Rough figures, taken from calculations and perturbed at random

Calculations on indium substituting for silicon in silicon with approximate HSE06 yield a transition level above valence band (0/-1) of 0.38 eV.

With approximate HSE06, we obtain for the first-neighbour pair formed by a single As atom replacing N and the F_N substitutional defect in alpha-GaN a transition level above valence band (+2/0) of 2.68 eV.

Calculations on the nearest-neighbour pair of one H atom in an interstitial position and substitutional N on the O site in rutile GeO2 with approximate HSE06 (remark: N_O–H_i(+6) can rearrange into a lower defect; N_O–H_i(+6) may not be converged; N_O–H_i(+4) may not be converged; the host may rearrange around N_O–H_i(+6)) yield a thermodynamic charge transition level (+6/+4) from the valence band of -0.19 eV.

Calculations on the first-neighbour pair formed by the H interstitial and Be occupying one B site in zinc-blende BAs with approximate HSE06 yield a 0/-2 level relative to the VBM of 1.65 eV.

Calculations on C on the O site paired with C on the O site in monoclinic ZrO2 (P21/c) with approximate HSE06 (remark: C_O–C_O(+8) has rearranged away from the named sites; C_O–C_O(+8) may not be converged; C_O–C_O(+6) may not be converged; a level of C_O–C_O may be missing) yield a (+8/+6) level measured from the valence band maximum of 0.68 eV.

Calculations on Zn on the Ga site in monoclinic Ga2O3 with approximate HSE06 yield a 0/-1 level, VBM-referenced of 0.9 eV.

Calculations on the nearest-neighbour pair of P substituting for Ge and one H atom in an interstitial position in diamond-cubic Ge (Fd-3m) with approximate HSE06 (remark: at or just beyond a band edge in HSE06) yield a +2/0 ionization level above the VBM of -0.42 eV.

Calculations on a vacancy on the oxygen site next to a V_Zr vacancy in HfZrO4 (Pc) (an ordered alloy) with approximate HSE06 (remark: the host may rearrange around v_O–v_Zr(0)) yield a thermodynamic 0/-2 level above the valence band of 1.49 eV.

With approximate HSE06, we obtain for O on As's site next to a vacancy of As in zinc-blende GaAs (remark: the host may rearrange around O_As–v_As(+2); the host may rearrange around O_As–v_As(0); O_As–v_As can rearrange into a lower defect) a transition level above valence band (+2/0) of 0.34 eV.

With approximate HSE06, we obtain for a nearest-neighbor pair of Zn at an Al site and a Ti atom occupying an Al site in alpha-Al2O3 (R-3c) a transition level above valence band (+1/0) of 0.48 eV.

With approximate HSE06, we obtain for F at an interstitial site with Al on the Si sublattice as its nearest neighbour in 4H-SiC (remark: at or just beyond a band edge in HSE06) a transition level for +1/0 relative to the VBM of -0.43 eV.

With approximate HSE06, we obtain for one Al atom in place of a host Ga atom and a vacancy on the Zn sublattice on neighbouring sites in crystalline InGaZnO4, with Ga and Zn ordered in rows (remark: the host may rearrange around Al_Ga–v_Zn(+1); a lower state of Al_Ga–v_Zn(+1) may be missing; Al_Ga–v_Zn can rearrange into a lower defect) a +1/-2 level, VBM-referenced of 1.44 eV.